Surrogate-model predictions

monoclinic HfO2, Nb_{Hf}-C_{Hf} pair | ML-predicted HSE | binding energy Eb for C_{Hf}^-1 + Nb_{Hf}^0 ⇌ (C_{Hf}–Nb_{Hf})^-1 (energy cost of separating the pair): 0.73 eV
diamond cubic Si [Fd-3m], Ga on Si's site next to W on Si's site | ML-estimated HSE | binding energy Eb for Ga_{Si}^-1 + W_{Si}^+2 ⇌ (Ga_{Si}–W_{Si})^+1 (energy cost of separating the pair): 1.33 eV
alpha-quartz SiO2 [P3221], Sc on Si's site next to interstitial K | ML-predicted HSE | binding energy Eb for EF at the CBM (energy cost of separating the pair): -0.11 eV
rutile SnO2, H_{i}-Si_{O} pair | estimated HSE | binding energy Eb for Si_{O}^0 + H_{i}^+1 ⇌ (Si_{O}–H_{i})^+1 (energy cost of separating the pair): 0.7 eV
beta-Ga2O3 [C2/m], Mo on Ga's site next to interstitial Cu | estimated HSE | binding energy Eb for Mo_{Ga}^+2 + Cu_{i}^+1 ⇌ (Mo_{Ga}–Cu_{i})^+3 (energy cost of separating the pair): -0.56 eV
wurtzite GaN [P6_3mc, #186], V_{Ga}-Cl_{N} pair | estimated HSE | binding energy Eb for neutral pair from neutral constituents (energy cost of separating the pair): 6.89 eV
α-Al2O3 [R-3c], Cd on Al's site next to Li on Al's site | ML-HSE | binding energy Eb for Cd_{Al}^0 + Li_{Al}^0 ⇌ (Cd_{Al}–Li_{Al})^0 (energy cost of separating the pair): 0.78 eV
HfZrO4 [Pc, #7], Ca_{Hf}-Ag_{Zr} pair, an ordered alloy | estimated HSE | binding energy Eb for Ag_{Zr}^-1 + Ca_{Hf}^-2 ⇌ (Ag_{Zr}–Ca_{Hf})^-3 (energy cost of separating the pair): 0.22 eV
wurtzite AlN [P63mc], Br on N's site next to Lu on Al's site | ML-predicted HSE | binding energy Eb for EF at midgap (energy cost of separating the pair): 0.17 eV